formula; symmetry; method; result
Li2GaAlS4; I-4, no. 82; ML-HSE06; electronic part of the relative permittivity (εel) 4.22
Fe2As3P; Pm, no. 6; ML-HSEsol; electronic part of the relative permittivity (εel) 17.2
GaUCl6; C2/m, no. 12; ML-HSE06; electronic part of the relative permittivity (εel) 3.69
LiMo2AsS3; Pm, no. 6; ML-r2SCAN; ε∞ (r2SCAN) 12.2
Cs2YSb4O12F; R-3, no. 148; ML-r2SCAN; ε∞ (r2SCAN) 3.03
Be2Al2O5; C2, no. 5; ML-r2SCAN; ε∞ (r2SCAN) 2.96
Ga3AsTe2Se; Cm, no. 8; ML-HSE06; electronic part of the relative permittivity (εel) 9.0
K2LaSi3Se4S4; Cmce, no. 64; ML-r2SCAN and r2SCAN+rVV10; electronic part of the relative permittivity (εel) 4.48
WCrP2Se6; C2, no. 5; ML-HSE06; electronic part of the relative permittivity (εel) 9.9
K2RbTaTeSe3; Pbcm, no. 57; ML-r2SCAN; ε∞ (r2SCAN) 4.04
Sr15Al6Ga4O30; P21; ML-HSE06; electronic part of the relative permittivity (εel) 3.08
Mn3Se2S4; P2_1/c, no. 14; ML-r2SCAN and r2SCAN+rVV10; electronic part of the relative permittivity (εel) 13.1